Neural-network predictions.

- amorphous Al58Si42 oxynitride with 16% N: ML-r2SCAN with HSE06's shift (remark: a learned potential made the glass; this method failed a lab check) index of refraction at 633 nm 1.68
- FeIn2Se3S (P21/m): ML-r2SCAN+rVV10 shifted to the HSE06 gap photon energy hν at the 1 per micron onset of direct absorption 1.9 eV
- Mg2Ru5AlP2 (P4/mbm): ML-DFT-r2SCAN lowest bulk plasmon energy 22 eV
- Ce3Sn7 (Cmmm): ML-DFT-r2SCAN θ_Debye 226 K
- CoGaBrCl4 (P-1): ML-r2SCAN+U+rVV10 shifted to the HSE06 gap maximum theoretical PV efficiency for a 0.5-micrometer-thick absorber (direct absorption only) 0 %
- AgSb(SeO4)2 (I41/amd): ML-DFT-r2SCAN m*_DOS (electrons) 0.7 m0
- Sc2SiSe (R-3m): ML-DFT-r2SCAN longitudinal sound velocity vL 6.1 km s⁻¹
- Mg4Zn4PdPt (C2/m): ML-DFT-r2SCAN −ε1/ε2 at 633 nm 0.9